A machine-learned model estimated all of the following values to approximate the stated functional; they are not calculations or measurements. Some random noise has been added.

Turning to the nearest-neighbour pair of an interstitial Cu atom and substitutional Nb on the Si site in Si (remark: all defects neutral), the ML-predicted HSE06 binding energy amounts to about 1.2 eV.
Turning to an interstitial Mo atom trapped by a single CV defect in Ge, the ML-predicted HSE06 interstitial binding energy (relative to the existing neutral cluster and a distant neutral interstitial, positive if bound) amounts to 4.42 eV.
As for a complex of the Li interstitial and Ni at a site normally held by Ge at nearest-neighbour separation in Ge, the binding energy (cost of moving the two defects far apart, all species neutral) with ML-predicted HSE06 comes out at 1.6 eV.
The ML-predicted HSE06 neutral-pair binding energy for a single Sr atom replacing Ge and In on the Si sublattice side by side in SiGe (F-43m) is 0.6 eV.
We consider Pt at an interstitial site added to a complex of one vacancy and three Te on adjoining lattice sites in Si, for which the ML-predicted HSE06 interstitial detachment energy (cost of moving the added interstitial far from the cluster, all species neutral) is about 1.8 eV.
Method: ML-predicted HSE06; property: pair binding energy; structure: a defect pair in SiGe, ordered as zinc blende (the real alloy is random) with a single Sc atom replacing Si next to the Na interstitial (remark: all defects neutral); value: about 1.5 eV.
Going by ML-predicted HSE06, the binding energy (energy released when two neutral defects form a neutral pair) for Ni at an interstitial site as a nearest neighbour of substitutional H in germanium should be 2.8 eV.
For the full dissociation energy (cost of separating the cluster into a vacancy and individual dopants, all neutral) for the vacancy-centred Mg3BV cluster in Ge (Fd-3m), the ML-predicted HSE06 value is 3.02 eV.
The ML-predicted HSE06 pairwise binding energy for Cu at a site normally held by Si as a nearest neighbour of Mn at a site normally held by Si in SiGe (F-43m) (remark: all defects neutral) is 0.5 eV.
In this work, the pair dissociation energy (energy needed to split the neutral pair into isolated neutral defects) for the Pd-on-Si substitution immediately neighbouring the Ba_Ge substitutional defect in SiGe, ordered as zinc blende (the real alloy is random) at the ML-predicted HSE06 level is 2.12 eV.
Going by ML-predicted HSE06, the neutral binding energy (referenced to the two isolated neutral defects, positive if pairing is favoured) for interstitial Na paired with one Ca atom in place of a host Si atom at nearest-neighbour distance in Si should be 1.6 eV.
The predicted binding energy of the added interstitial for the Cr interstitial attached to a single Mg2V defect in Ge (Fd-3m) (remark: all defects neutral), using ML-predicted HSE06, is 1.8 eV.
The short answer is that the ML-predicted HSE06 cluster binding energy (isolated neutral vacancy and dopants minus the neutral cluster) for the vacancy-centred SIn3V cluster in germanium is 5.1 eV.
We consider the Au_Ge substitutional defect directly beside a single Ag interstitial in SiGe, ordered as zinc blende (the real alloy is random), for which the ML-predicted HSE06 binding energy (energy released when two neutral defects form a neutral pair) is about 1.6 eV.
Based on ML-predicted HSE06, the complex binding energy (sum of the two neutral formation energies minus that of the neutral pair) for the first-neighbour pair formed by Hf on the Si sublattice and C at an interstitial site in SiGe, ordered as zinc blende (the real alloy is random) is estimated at 1.7 eV.
For reference, the ML-predicted HSE06 binding energy (separated minus paired, all defects neutral) for a single Zn atom replacing Si with vanadium at an interstitial site as its nearest neighbour in Si is 2.2 eV.
